According to ML-r2SCAN+rVV10, KZn4SnTe3S3 [P-3m1] has an energy of cohesion of 3.01 eV per atom.
At the ML-r2SCAN+rVV10 level, monoclinic fluorophenol (C<sub>6</sub>H<sub>5</sub>OF) [P2<sub>1</sub>] shows an energy of cohesion of 5.07 eV per atom.
According to ML-r2SCAN meta-GGA, monoclinic Sr<sub>2</sub>Ba<sub>2</sub>Au [C2/c] has an energy of cohesion of 2.54 eV per atom.
At the ML-r2SCAN+rVV10 level, triclinic C<sub>4</sub>H<sub>13</sub>BAl<sub>2</sub> [P-1] shows an energy of cohesion of 3.95 eV per atom.
At the ML-r2SCAN meta-GGA level, SrInAlGe2 [P3m1] shows an energy of cohesion of 3.50 eV per atom.
At the ML-r2SCAN+rVV10 level, NH4CH2NS2 [Pca21] shows an energy of cohesion of 3.78 eV per atom.
At the ML-r2SCAN meta-GGA level, hexagonal La<sub>10</sub>Sn<sub>3</sub>Ge<sub>3</sub> [P-62m] shows an energy of cohesion of 4.57 eV per atom.
At the ML-r2SCAN meta-GGA level, orthorhombic PdCu<sub>5</sub>Al<sub>6</sub> [Cmmm] shows an energy of cohesion of 4.04 eV per atom.
According to ML-r2SCAN meta-GGA, cubic CoFeCr<sub>4</sub>S<sub>8</sub> [F-43m] has an energy of cohesion of 4.32 eV per atom.
At the ML-r2SCAN+rVV10 level, Cs9Rb6As5S20 [P1] shows an energy of cohesion of 3.21 eV per atom.
At the ML-r2SCAN meta-GGA level, Cs6Sn4BiF23 [P-3m1] shows an energy of cohesion of 4.00 eV per atom.
At the ML-r2SCAN meta-GGA level, hexagonal Ga<sub>10</sub>Co<sub>3</sub>Sb<sub>3</sub> [P-62m] shows an energy of cohesion of 3.11 eV per atom.
According to ML-r2SCAN meta-GGA, orthorhombic Tc<sub>2</sub>Rh<sub>3</sub>Mn<sub>3</sub> [Pmmm] has an energy of cohesion of 5.05 eV per atom.
According to ML-r2SCAN+rVV10, Ba2NiBiSbRh [P-62m] has an energy of cohesion of 4.05 eV per atom.
According to ML-r2SCAN meta-GGA, SrMg2Ti3Al4B2O18 [P-1] has an energy of cohesion of 6.40 eV per atom.
At the ML-r2SCAN+rVV10 level, trigonal Sr<sub>2</sub>PtAuBi<sub>2</sub> [P3m1] shows an energy of cohesion of 3.94 eV per atom.
At the ML-r2SCAN+rVV10 level, cubic ScFe [Pm-3m] shows an energy of cohesion of 4.45 eV per atom.
According to ML-r2SCAN+rVV10, Na2La2InFeSe7 [P-1] has an energy of cohesion of 4.29 eV per atom.
At the ML-r2SCAN+rVV10 level, LiBa3AsTe2 [Cc] shows an energy of cohesion of 4.03 eV per atom.
According to ML-r2SCAN meta-GGA, orthorhombic Sr<sub>3</sub>MgCuAg<sub>3</sub> [Imma] has an energy of cohesion of 2.59 eV per atom.
At the ML-r2SCAN meta-GGA level, cubic Cs<sub>12</sub>Cu<sub>6</sub>Sn [Im-3] shows an energy of cohesion of 1.83 eV per atom.
At the ML-r2SCAN+rVV10 level, monoclinic EuCr<sub>2</sub>HS<sub>3</sub>I<sub>2</sub> [P2<sub>1</sub>/m] shows an energy of cohesion of 3.82 eV per atom.
According to ML-r2SCAN meta-GGA, orthorhombic GdTaV<sub>2</sub>Co<sub>6</sub>C<sub>2</sub> [C222<sub>1</sub>] has an energy of cohesion of 5.63 eV per atom.
At the ML-r2SCAN meta-GGA level, orthorhombic La<sub>3</sub>CuZn<sub>2</sub> [Cmmm] shows an energy of cohesion of 3.34 eV per atom.